Rough figures, taken from calculations and perturbed at random

[approximate HSE06] cubic Y2O3 (Ia-3), substitutional Ge on the Y site adjacent to Ca substituting for Y: transition level above valence band (+1/0) = 0.85 eV
[approximate HSE06] monoclinic HfO2 (P21/c), N_O-Sc_Hf complex (remark: N_O–Sc_Hf(+4) has rearranged away from the named sites; N_O–Sc_Hf(+3) has rearranged away from the named sites): ε(+4/+3) referenced to the valence band edge = 1.13 eV